Estimates, from a fitted model

For each compound: ML-estimated band gap energy [electron volts]; ML-estimated Debye temperature θ_D [K]
Cs₄Hf₃Te₀.₅₆Se₁₃.₄₄: 1.76, 150
Sc0.51Ga0.49N: 3.42, 600
Na2In2SnS6: 2.65, 200
CsBaAs3O9: 4.67, 300
HgSb₆S₈Br₄: 1.99, 170
Sb₂S₀.₇Te₂.₃: 0.43, 170
Tl₂CsSbO₃: 2.43, 140
Zn₅Cd₄In₆Te₆Se₁₂: 1.74, 190
Sr₂Ni₀.₉Mg₀.₁WO₆: 3.18, 420
Bi₂Si₀.₈₅Ge₀.₁₅O₅: 3.64, 320
BaMnGe₂O₆: 3.19, 370
Sr₃Sn(SbSe₄)₂: 0.92, 200
NdCu₀.₅Mg₀.₅TeO: 2.13, 280
P6₃mc Al₄GeC₄: 2.27, 730
Yb₁.₂Nd₁.₈Mg₀.₅SiS₇: 2.09, 290
Cs₀.₇Rb₀.₃SnI₃: 1.36, 110
Pm3̄m In₀.₀₅Tl₀.₉₅Cl: 3.20, 140
Eu₆GeO₁₅S₂: 2.76, 360
K₂SrMo₆Cl₁₈: 2.69, 170
HfTe₂.₅S₂.₅: 0.71, 170
NaLuSe₂O₈: 4.84, 350
K0.9Ta0.1Sb: 0.77, 160
Ca₃Mo₀.₉W₀.₁O₆: 3.01, 490
CeB₀.₉₂O₀.₀₈N₂: 3.26, 460
LiCd₂GaS₄: 3.16, 270
Cs₁.₉Rb₀.₁HgSe₂: 2.82, 110
CoGa0.59In0.41Se2: 1.04, 220
Bi₁.₆₇Sb₀.₃₃YO₄Br: 2.20, 280
In₀.₈P₀.₂Ga₀.₅As₀.₅: 0.65, 240
MgSe₂O₅ (magnesium diselenite): 4.44, 370
Fe(BrO₃)₃: 2.47, 270
LiAl₀.₆₄In₀.₃₆Te₂: 2.24, 190